Estimated by a model fitted to DFT

zinc-blende GaAs, As_Ga-Br_As complex by ML-predicted HSE06 (remark: shallow levels aren't counted) => transition level above valence band (+2/0) 0.96 eV
zircon-type ZrSiO4, substitutional Sn on the Si site next to the Fe interstitial by ML-HSE06 (remark: shallow levels aren't counted) => position of the +1/0 level above the VBM 4.06 eV
β-Si3N4, nearest-neighbor pair of Zr replacing a Si atom and Ga replacing a N atom by ML-predicted HSE06 (remark: shallow levels aren't counted) => position of the +4/+3 level above the VBM 0.18 eV
zinc-blende ZnSe in F-43m, complex of tin in place of one zinc atom and a vacant zinc site by ML-estimated HSE06 (remark: shallow levels aren't counted) => location of ε(+2/+1) above the valence band edge 0.07 eV
2H-WS2 in P63/mmc, nearest-neighbour pair of a vacancy left by a missing W atom and a single Te atom replacing S by ML-HSE06 (remark: shallow levels aren't counted) => thermodynamic charge transition level (0/-1) from the valence band 0.36 eV
fluorite CaF2, O on F's site next to interstitial Co by ML-estimated HSE06 (remark: shallow levels aren't counted) => ε(+1/0) referenced to the valence band edge 4.63 eV
alpha-Al2O3 in R-3c, nearest-neighbour pair of a single Na interstitial and the As-on-Al substitution by ML-HSE06 (remark: shallow levels aren't counted) => E(-2/-3) − E_VBM 7.68 eV
zinc-blende ZnS, In at a site normally held by Zn immediately neighbouring the Zr-on-Zn substitution by estimated HSE06 (remark: shallow levels aren't counted) => E(+3/+1) − E_VBM 1.83 eV
zinc-blende InP, nearest-neighbor pair of Mo substituting for In and La substituting for In by ML-predicted HSE06 (remark: shallow levels aren't counted) => transition level for +2/+1 relative to the VBM 0.47 eV
2H-MoS2 in P63/mmc, complex of substitutional Sn on the Mo sublattice and a Li_i interstitial by surrogate HSE06 (remark: shallow levels aren't counted) => E(0/-1) − E_VBM 0.21 eV
4H-SiC, substitutional C on the Si site in the first coordination shell of one Se atom in place of a host Si atom by surrogate HSE06 (remark: shallow levels aren't counted) => +2/+1 thermodynamic level (from VBM) 1.66 eV
α-quartz SiO2, gallium atom occupying a silicon site next to lithium at a silicon site by ML-estimated HSE06 (remark: shallow levels aren't counted) => position of the -2/-3 level above the VBM 4.68 eV